Estimates, from a fitted model

Columns: ML-estimated C_12 [gigapascals]; ML-estimated melting temperature [K]; ML-estimated Debye θ [K]
Ba0.862Sr0.862H2.447Cl (P-3m1) | 19.3 1119 279
Si6BrN9 | 112 1933 746
Gd4C5 (I4/m) | 58 2038 359
CeTl3Br6 | 11.1 775 119
Sr5Sb4O15 | 100 1936 478
Sn0.19Co0.81O2 | 104 1242 492
PbMg0.4Nb0.6O3 (Pm-3m) | 78 1581 347
Ti0.62Zr0.38 | 77 1717 308
Sm0.2Er0.8Si2Rh2 | 111 2127 383
KCl0.53Br0.47 | 7.3 984 197
HfN0.98O0.02 | 118 3623 424
Ca2NiAl4Ge2 | 46.0 1283 402
Cu0.9977Ti0.0023 | 124 1334 341
Pt4Rh (I4/m) | 224 1813 260
Cu3Al2(GeO4)3 | 103 1657 570
V0.825Nb0.175 | 129 1969 338
HfB1.93Ga0.04 (P6/mmm) | 63 3489 702
C0.94Hf0.3Zr0.7 | 104 3687 646
Be2GeS4 | 49.1 1478 449
Nd0.97Ho0.03 | 24.3 1249 162
Na3Au2Se2Br5 | 12.8 576 130
MnGe4Si3 | 44.4 906 421
Mg3Yb2Si3O12 (Ia-3d) | 69 2091 585
RuS1.67Te0.3 | 63 1748 469
Cd5Ti4O13 | 137 1660 435
Fe0.99Mg0.01NO3 | 51 768 379
NdMo2N5 | 103 1690 427
Li8CoCl10 | 20.0 767 343
Ti0.58V0.42 (Im-3m) | 102 1603 284
CsTl3Mo2O8 | 21.6 963 164
GaPSe4 | 5.0 918 197
Na2FeGe2I6Br3 | 10.7 572 128